- CaTi4 in Cmcm: ML-r²SCAN plasma frequency 2.03 eV
- BaCaPd2P2 in P63/mmc: ML-r²SCAN plasma frequency 4.57 eV
- WFe2Os in Cmcm: ML-r2SCAN, from the Fermi surface mean plasma frequency 3.17 eV
- Ir5 Mg1 Zn4 in P4/mmm, tetragonal: ML-r²SCAN plasma frequency 7.28 eV
- Ni2 Ti1 Zr3 in P4mm, tetragonal: ML-r²SCAN plasma frequency 3.67 eV
- Ag1 Al2 Ba1 Zn1 in R-3m, rhombohedral: ML-r²SCAN plasma frequency 4.41 eV
- Bi1 Ni1 Ta1 in I4/mmm, tetragonal: ML-r²SCAN plasma frequency 3.98 eV
- Sr1 Zn11 in I41/amd, tetragonal: ML-r²SCAN plasma frequency 4.06 eV
- Fe7 Ge1 Si4 in P4/nmm, tetragonal: ML-r2SCAN, from the Fermi surface mean plasma frequency 2.85 eV
- Ba1 P2 Pd2 Th1 in P63/mmc, hexagonal: ML-r²SCAN plasma frequency 3.03 eV
- Au1 Gd1 Mn1 in Pnma, orthorhombic: ML-r²SCAN plasma frequency 2.23 eV
- AgCa6S4 in Cmcm: ML-r²SCAN plasma frequency 1.68 eV
- Cu9 Hf2 La1 in P4/mmm, tetragonal: ML-r²SCAN plasma frequency 3.76 eV
- In3 Ta1 in Imm2, orthorhombic: ML-r²SCAN plasma frequency 3.31 eV
- Hf2PtMg3 in I4/mmm: ML-r²SCAN plasma frequency 3.91 eV
- O12 Sn3 Th1 in R-3c, rhombohedral: ML-r²SCAN plasma frequency 0.74 eV
- SrMgAu in P-62m: ML-r²SCAN plasma frequency 3.90 eV
- Ag1 La1 Sn2 in Cmcm, orthorhombic: ML-r²SCAN plasma frequency 3.18 eV
- Nb3 S8 Ta1 in R-3m, rhombohedral: ML-r2SCAN+rVV10 plasma frequency 3.68 eV
- Ag5 Sc4 Y1 in C2/m, monoclinic: ML-r²SCAN plasma frequency 3.52 eV
- Ba3 Cu11 in Immm, orthorhombic: ML-r²SCAN plasma frequency 3.57 eV
- Au1 F1 Nb2 Te4 in P2/m, monoclinic: ML-r2SCAN+rVV10 plasma frequency 2.21 eV
- Sc14In4CoRe9 in P63mc: ML-r²SCAN plasma frequency 1.70 eV
- Ga2Cu3NiAg15 in Cm: ML-r²SCAN plasma frequency 6.31 eV
- Ni4 Pt1 in P21/c, monoclinic: ML-r2SCAN+rVV10 plasma frequency 5.45 eV
- Ge2 Li3 in P43212, tetragonal: ML-r²SCAN plasma frequency 3.39 eV
- Cd1 Ga3 In6 La16 Nd1 in P1, triclinic: ML-r²SCAN plasma frequency 1.26 eV
- Ir4 La1 Li4 Y3 in Cc, monoclinic: ML-r2SCAN+rVV10 plasma frequency 2.13 eV
- Au1 La5 Sn2 in Pbam, orthorhombic: ML-r2SCAN, from the Fermi surface mean plasma frequency 1.69 eV
- SrGa in Cmcm: ML-r²SCAN plasma frequency 3.22 eV
- Pd2ZrAl in Amm2: ML-r²SCAN plasma frequency 3.84 eV
- K2 O12 Os3 Pu1 in C2, monoclinic: ML-r²SCAN plasma frequency 1.12 eV